About these data: all values are estimated by a machine-learned model of the named method and are neither calculated nor measured. Some random noise has been added.

The entry for vanadium at an interstitial site next to Si substituting for As in CuAu-I ordered InGaAs2 (modeled as an ordered alloy) records the ML-estimated HSE06 pair binding energy for neutral defects (isolated defects minus complex) as 1.5 eV.
For the E_bind (neutral defects, energy cost of separating the pair) for Ba on Zr's site next to Mn on Zr's site in monoclinic ZrO2 (P21/c), the ML-estimated HSE06 value is about 2.0 eV.
Result for the Cl–Zr complex (Clᵢ–Zrᵢ) in cubic calcium fluoride, ML-estimated HSE06 level, pairing energy for neutral defects (energy cost of separating the pair): 8.1 eV.
The E_bind for neutral pair from neutral constituents (isolated defects minus complex) obtained with ML-estimated HSE06 for the Mg(Al)–Au(Al) pair in zinc-blende AlAs is 0.5 eV.
In this work, the binding energy (positive if they attract) (between neutral defects) for the scandium-fluorine pair (Sc(Si)–F(i)) in alpha-quartz SiO2 at the ML-estimated HSE06 level is 1.3 eV.
When Si at the Hf position paired with Sr at the Hf position in monoclinic ordered Hf0.5Zr0.5O2 (Pc, ordered alloy structure) is treated with ML-estimated HSE06, the binding energy of the complex for neutral defects (energy cost of separating the pair) is about 1.2 eV.
The ML-estimated HSE06 binding energy of the complex (neutral pair from neutral constituents, energy cost of separating the pair) for Nb on Ga's site next to S on P's site in zinc-blende GaP (F-43m) is about 0.5 eV.
In the ML-estimated HSE06 description of Ni at an interstitial site paired with O replacing Se in cubic ZnSe, the Eb for neutral defects (energy released on pairing) is 1.1 eV.
Using ML-estimated HSE06, we find that the complex binding energy (neutral defects, > 0 is attractive) for a vacancy of O next to Ru on Si's site in ZrSiO4 (I41/amd) is about 4.6 eV.
For the Hf(Ge)–V(O) complex in α-quartz germania (P3121), the complex binding energy (positive = bound) for neutral pair from neutral constituents at the ML-estimated HSE06 level of theory is 0.0 eV.
Result for the complex formed by substitutional Si on the O site and a H interstitial in rutile SnO2 (P42/mnm, #136), ML-estimated HSE06 level, binding energy (positive if they attract) (between neutral defects): 0.3 eV.
The short answer is that the ML-estimated HSE06 binding energy of the complex (energy released on pairing) for neutral defects for C_i–V_O in tetragonal tin monoxide is 1.6 eV.
The ML-estimated HSE06 number for the binding energy (positive if they attract) (between neutral defects) of O-site Cl complexed with a vacant Al site in rhombohedral AlLaO3 is 5.7 eV.
